# A fitted model's guesses (not first-principles results)

| formula | space group | case | theory | remark | result |
|---|---|---|---|---|---|
| cesium tetrafluoroaluminate | P21/m, monoclinic | - | ML-DFT (r2SCAN) | without LO-TO splitting | highest phonon wavenumber at q = 0 (without LO–TO splitting) 683 cm⁻¹ |
| HfO2-ZrO2-B2O3-TiO2 glass (35 mol% ZrO2, 13 mol% B2O3 and 4.5 mol% TiO2, balance HfO2) | - | - | ML-r2SCAN+rVV10 | a learned potential made the glass | volumetric mass density 6.6 g cm⁻³ |
| LaAg5F8 | I-4m2, tetragonal | tin substitutional on lanthanum | an ML model of the study of a defect (r2SCAN, against HSE06's band edges) | further charges may be stable | defect formation energy for a midgap Fermi level, minimized over the allowed atomic chemical potentials 0.5 eV |
| KZr2Ni2Bi3 | P-3m1, trigonal | - | ML-DFT (r2SCAN) | - | estimated bandgap 0.0 eV |
| Ca7Mg7Ti2PoO20 | Pmc21 | - | ML-hybrid DFT (HSE06) | - | optical dielectric constant 3.8 |
| ZnMgSe (25% Zn)/In0.0625Al0.5625Ga0.375As0.4375Sb0.5625 heterojunction on a (001) GaAs0.1875Sb0.8125 substrate | - | - | ML-HSE06 + spin-orbit coupling | this method failed a lab check | VBO (Zn0.25Mg0.75Se relative to In0.0625Al0.5625Ga0.375As0.4375Sb0.5625) -1.8 eV |
| Ta2Ni9Ag | P4/mmm, tetragonal | - | ML-DFT (r2SCAN) | - | estimated bandgap 0.0 eV |
| Fe2P-type Pd2Si (10-10) deposited on cubic InSb (100) | - | - | ML-r2SCAN+rVV10 with HSE06 band edges | this method failed a lab check | Schottky barrier Φn 0.0 eV |